glassy In2O3-MgO-ZnO-Ga2O3 (molar ratio 24.5:47.7:23.2:4.5) was studied in ML-r2SCAN+rVV10 (remark: a learned potential made the glass), where its formation energy per atom (E_form) equals -2.1 eV atom⁻¹.

melt-quenched amorphous Ta72Ga28 was studied in ML-r2SCAN (remark: a learned potential made the glass), where its formation energy per atom (E_form) equals 0.0 eV atom⁻¹.

Within ML-r2SCAN+rVV10, glassy TiO2-Nb2O5-WO3-ZrO2 (molar ratio 72.1:9.3:9.8:8.7) (remark: a learned potential made the glass) is found to have a formation energy per atom (E_form) of -3.1 eV atom⁻¹.

Within ML-r2SCAN+rVV10, glassy As46Se46Ge8 (remark: a learned potential made the glass) is found to have a formation energy per atom (E_form) of 0.0 eV atom⁻¹.

glassy BaO-La2O3 (molar ratio 68.4:31.6) was studied in ML-r2SCAN+rVV10 (remark: a learned potential made the glass), where its formation energy per atom (E_form) equals -3.2 eV atom⁻¹.

amorphous Y84Si16 oxide was studied in ML-r2SCAN+rVV10 (remark: a learned potential made the glass), where its formation energy per atom (E_form) equals -3.7 eV atom⁻¹.

melt-quenched amorphous Co68B14Y10Ga8 was studied in ML-r2SCAN (remark: a learned potential made the glass), where its formation energy per atom (E_form) equals 0.0 eV atom⁻¹.

Within ML-r2SCAN+rVV10, amorphous Hf58Al27B15 oxide (remark: a learned potential made the glass) is found to have a formation energy per atom (E_form) of -3.4 eV atom⁻¹.

melt-quenched amorphous Fe58P28Co14 was studied in ML-r2SCAN (remark: a learned potential made the glass), where its formation energy per atom (E_form) equals -0.2 eV atom⁻¹.

melt-quenched amorphous Fe72B20Sb8 was studied in ML-r2SCAN (remark: a learned potential made the glass), where its formation energy per atom (E_form) equals 0.1 eV atom⁻¹.

glassy S29Te28Ge27As16 was studied in ML-r2SCAN+rVV10 (remark: a learned potential made the glass), where its formation energy per atom (E_form) equals -0.1 eV atom⁻¹.

Within ML-r2SCAN+rVV10, amorphous Ti50Ge37Ba13 oxide (remark: a learned potential made the glass) is found to have a formation energy per atom (E_form) of -2.7 eV atom⁻¹.

Within ML-r2SCAN+rVV10, glassy Ge39Se23As19Sb19 (remark: a learned potential made the glass) is found to have a formation energy per atom (E_form) of 0.0 eV atom⁻¹.

Within ML-r2SCAN, glassy Ni64N21Nb13P2 (remark: a learned potential made the glass) is found to have a formation energy per atom (E_form) of -0.1 eV atom⁻¹.

Within ML-r2SCAN+rVV10, amorphous Mo50Nb28Ta22 oxide (remark: a learned potential made the glass) is found to have a formation energy per atom (E_form) of -2.6 eV atom⁻¹.

glassy Ta0.55La0.45O1.65N0.27 was studied in ML-r2SCAN+rVV10 (remark: a learned potential made the glass), where its formation energy per atom (E_form) equals -3.2 eV atom⁻¹.

Within ML-r2SCAN, amorphous Ni85Ta15 (remark: a learned potential made the glass) is found to have a formation energy per atom (E_form) of -0.1 eV atom⁻¹.

glassy ZnO-In2O3-MgO (molar ratio 80.4:8.7:10.9) was studied in ML-r2SCAN+rVV10 (remark: a learned potential made the glass), where its formation energy per atom (E_form) equals -1.7 eV atom⁻¹.

Within ML-r2SCAN+rVV10, glassy HfO2-SiO2-WO3 (molar ratio 70:25:5) (remark: a learned potential made the glass) is found to have a formation energy per atom (E_form) of -3.4 eV atom⁻¹.

Within ML-r2SCAN+rVV10, amorphous Hf80Zr20 oxide (remark: a learned potential made the glass) is found to have a formation energy per atom (E_form) of -3.7 eV atom⁻¹.

amorphous Si81Y19 oxynitride with 55% N was studied in ML-r2SCAN+rVV10 (remark: a learned potential made the glass), where its formation energy per atom (E_form) equals -2.0 eV atom⁻¹.

Within ML-r2SCAN+rVV10, amorphous In52Ga25Sn23 oxide (remark: a learned potential made the glass) is found to have a formation energy per atom (E_form) of -1.8 eV atom⁻¹.

amorphous Ti49Te43La8 oxide was studied in ML-r2SCAN+rVV10 (remark: a learned potential made the glass), where its formation energy per atom (E_form) equals -2.4 eV atom⁻¹.

Within ML-r2SCAN+rVV10, amorphous Si94P6 oxynitride with 27% N (remark: a learned potential made the glass) is found to have a formation energy per atom (E_form) of -2.3 eV atom⁻¹.

melt-quenched amorphous Co94Y6 was studied in ML-r2SCAN (remark: a learned potential made the glass), where its formation energy per atom (E_form) equals 0.1 eV atom⁻¹.

Within ML-r2SCAN+rVV10, glassy HfO2-TiO2-Nb2O5 (molar ratio 79.6:18.4:2) (remark: a learned potential made the glass) is found to have a formation energy per atom (E_form) of -3.6 eV atom⁻¹.

Within ML-r2SCAN+rVV10, glassy SiO2-Na2O-P2O5 (molar ratio 77.3:18.4:4.3) (remark: a learned potential made the glass) is found to have a formation energy per atom (E_form) of -2.8 eV atom⁻¹.

amorphous Ta79Si21 oxide was studied in ML-r2SCAN+rVV10 (remark: a learned potential made the glass), where its formation energy per atom (E_form) equals -3.0 eV atom⁻¹.

Hf₂₃.₂Zr₇.₅Mg₂.₅Sr₂.₅O₆₀.₅N₃.₉ glass was studied in ML-r2SCAN+rVV10 (remark: a learned potential made the glass), where its formation energy per atom (E_form) equals -3.5 eV atom⁻¹.

Within ML-r2SCAN+rVV10, amorphous Hf51Si29P20 oxide (remark: a learned potential made the glass) is found to have a formation energy per atom (E_form) of -3.2 eV atom⁻¹.

glassy Sb48Te46Na6 was studied in ML-r2SCAN+rVV10 (remark: a learned potential made the glass), where its formation energy per atom (E_form) equals 0.0 eV atom⁻¹.

glassy TiO2-Y2O3-ZrO2-HfO2 (molar ratio 65.5:13:13.6:7.9) was studied in ML-r2SCAN+rVV10 (remark: a learned potential made the glass), where its formation energy per atom (E_form) equals -3.5 eV atom⁻¹.